Rough figures, taken from calculations and perturbed at random.

With approximate HSE06 with spin–orbit coupling, the Ev(In0.3125Al0.0625Ga0.625P) - Ev(Al0.625Ga0.375As) for In0.3125Al0.0625Ga0.625P/Al0.625Ga0.375As, coherently strained to (001)-oriented GaAs is -0.12 eV.
System: Al0.125Ga0.875P/AlP, coherently strained to (001)-oriented AlP; functional: approximate HSE06 with spin–orbit coupling; Ev(Al0.125Ga0.875P) - Ev(AlP): 0.74 eV.
Approximate HSE06 with spin–orbit coupling puts the Ev(In0.1875Al0.625Ga0.1875As) - Ev(InP) for In0.1875Al0.625Ga0.1875As/InP on InP(001) at 0.17 eV.
Using approximate dielectric-dependent hybrid with spin–orbit coupling, we find that the Ev(AgNbO3) - Ev(K0.5Na0.5TaO3) for AgNbO3/K0.5Na0.5TaO3, coherently strained to (001)-oriented AgNbO3 is 1.0 eV.
Approximate HSE06 with spin–orbit coupling Ev(Zn0.75Mg0.25Te) - Ev(InAs) for Zn0.75Mg0.25Te/InAs, coherently strained to (110)-oriented InAs: -0.3 eV.
According to approximate dielectric-dependent hybrid with spin–orbit coupling, the Ev(CaHfO3) - Ev(LaGa0.75In0.25O3) for CaHfO3/LaGa0.75In0.25O3, coherently strained to (001)-oriented SrTiO3 equals about -0.3 eV.
Going by approximate HSE06 with spin–orbit coupling, the Ev(Al0.5Ga0.5As0.0625Sb0.9375) - Ev(InAs) for Al0.5Ga0.5As0.0625Sb0.9375/InAs on InAs(001) should be 0.34 eV.
For reference, the approximate HSE06 with spin–orbit coupling Ev(Cd0.9375Mg0.0625S) - Ev(ZnS0.3125Te0.6875) for Cd0.9375Mg0.0625S/ZnS0.3125Te0.6875, coherently strained to (001)-oriented InP is about -1.4 eV.
For the Ev(Hg0.25Zn0.75S) - Ev(CdS) for Hg0.25Zn0.75S/CdS on GaAs(001), the approximate HSE06 with spin–orbit coupling value is 0.4 eV.
The approximate HSE06 with spin–orbit coupling Ev(GaAs) - Ev(Al0.375Ga0.625As) for GaAs/Al0.375Ga0.625As, coherently strained to (001)-oriented GaP0.625Sb0.375 is 0.25 eV.
For the Ev(Si0.53125Ge0.46875) - Ev(Ge0.90625Sn0.09375) of Si0.53125Ge0.46875/Ge0.90625Sn0.09375 on Ge(001), approximate HSE06 with spin–orbit coupling yields about -0.93 eV.
If approximate dielectric-dependent hybrid with spin–orbit coupling is used for β-Al1.25In0.25Ga0.5O3/β-Al0.25Ga1.75O3, coherently strained to (010)-oriented β-Ga2O3 (remark: this method failed a lab check: barrier for holes), the resulting Ev(β-Al1.25In0.25Ga0.5O3) - Ev(β-Al0.25Ga1.75O3) is 0.0 eV.
Using approximate HSE06 with spin–orbit coupling, we find that the Ev(AlP0.6875Sb0.3125) - Ev(Ge) for AlP0.6875Sb0.3125/Ge, coherently strained to (110)-oriented Ge is -0.92 eV.
